Estimated by a model fitted to DFT

formula & theory & remark & work of separation [J/m²] \\
\hline
ZnSiAs2 (100) (I-42d) on top of BaTiO3 (100) (P4mm) & surrogate r²SCAN+rVV10 & - & 0.4 \\
VRh3 (110) (Pm-3m) on top of MgF2 (110) (P42/mnm) & surrogate r²SCAN+rVV10 & this method failed a lab check: work of separation & 0.9 \\
CuGaSe2 (110) (I-42d) on top of LaGaO3 (100) (Pnma) & surrogate r²SCAN+rVV10 & - & 1.2 \\
Cmcm TaB(001) on Pnma TiB(001) & surrogate r²SCAN+rVV10 & - & 4.5 \\
RuSi (100) (P213) on top of SrCaSi (100) (Pnma) & surrogate r²SCAN+rVV10 & - & 1.9 \\
P4/mmm Sr2Nb5O9(001) on R-3m PdCoO2(0001) & surrogate r²SCAN+rVV10 & - & 3.6 \\
MoS2 (0001) (P63/mmc) on top of YOF (0001) (R-3m) & surrogate r²SCAN+rVV10 & - & 0.3 \\
P-3m1 Ag2F(01-11) on Fm-3m ScS(100) & surrogate r²SCAN+rVV10 & - & 1.7 \\
LaNi2 (110) (Fd-3m) on top of ZnTiO3 (10-14) (R-3) & surrogate r²SCAN+rVV10 & this method failed a lab check: work of separation & 2.1 \\
C2/m CuAl(001) on Fm-3m Ag(100) & surrogate r²SCAN+rVV10 & - & 2.6 \\
Al3Sc(111) on TaN-ended Ta2N(10−11) (ε-Fe2N structure) & surrogate r²SCAN+rVV10 & this method has passed no lab check, and failed one on pairs that react & 2.5 \\
BiVO4 (010) (Pbcn) on top of Ta3N5 (110) (Cmcm) & surrogate r²SCAN+rVV10 & - & 1 \\